Output of a DFT surrogate:

BeAl4Te7 (space group C2) by ML-G0W0 with spin-orbit coupling => predicted bandgap energy 2.51 eV
monoclinic Au2CaGe2 (space group C2/m, No. 12) by ML-r2SCAN => plasma frequency 5.05 eV